* monoclinic CaInO(AsO₄) (space group P2₁/c), at 300 kelvin: ML-r²SCAN+U κ_lat without phonon-isotope scattering 2.5 W/m·K
* a-S-Ge-Te-Sb (23 at.% Ge, 6 at.% Te and 5 at.% Sb, balance S): an ML model of a learned potential dens. 2.8 g cm⁻³
* SnP3 on H-terminated diamond(110): ML-r²SCAN with HSE06 band edges (remark: this method failed a lab check) barrier height ΦBn 4.9 eV
* orthorhombic Ba₂AlAsN₄ (space group Pmn2₁): ML-r²SCAN formation energy per atom -0.8 eV per atom
* TaIrBe4 (space group F-43m), (111) surface: ML-r²SCAN adsorption energy E_ads of H at the r2SCAN level -1.0 eV
* tetragonal lithium cyanamide (space group I4/mmm), Coᵢ, in the growth limit that most favours this defect: ML-r²SCAN with HSE06 band edges (remark: further charges may be stable) energy of defect formation with the Fermi level at the gap centre 3.9 eV
* hexagonal vanadium nitride (space group P6₃/mmc), (20-21) surface: ML-GGA-PBEsol work function 4.0 eV
* monoclinic Sr₃Ca₂₁Ta₈N₂₄ (space group C2/m): ML-HSE estimated band gap 0.1 eV
* orthorhombic Ba₂GaSbS₂ (space group Pnma): ML-HSE formation energy per atom -1.5 eV per atom
* Cu(111) on LaOCl(001) (matlockite structure): ML-r²SCAN+rVV10 (remark: this method failed a lab check) reversible work per unit area to separate the interface into two free surfaces 0.4 J/m²
* orthorhombic Rb₃GaBi₂ (space group Ibam), (0 1 0) surface: ML-r²SCAN+rVV10 ionization potential 2.3 eV
* triclinic Mn₃Br₁₀ (space group P-1): ML-r²SCAN+U electron effective mass 3 m_0
* monoclinic TaNbCu₂O₇ (space group Pc): ML-r²SCAN electron effective mass 4 m_0
* monoclinic Cu₂HgTiTe₄ (space group P2₁/m): ML-r²SCAN+rVV10 B0 31 GPa
* monoclinic NbGa₁₅Sr₈P₈ (space group C2): ML-HSE estimated band gap 0.1 eV
* Cu(111) contact to ML PtS₂: ML-r²SCAN+rVV10 with HSE06 band edges (remark: this method failed a lab check) barrier height ΦBn 1.0 eV